Machine-learning estimates, not calculations

| Compound | Method | Remark | Work of separation [J/m²] |
|---|---|---|---|
| Ag (111) [Fm3̄m] deposited on PdHg (101) [P4/mmm] | surrogate r2SCAN+rVV10 | - | 2.29 |
| TiC (100) [Fm3̄m] deposited on VP (101̄0) [P6₃/mmc] | surrogate r2SCAN+rVV10 | - | 2.62 |
| V (110)/TiSi (110) | surrogate r2SCAN+rVV10 | this method has passed no lab check, and failed one on pairs that react | 4.12 |
| LaRh (001) [Cmcm] deposited on Y₂C₃ (100) [I4̄3d] | surrogate r2SCAN+rVV10 | - | 2.14 |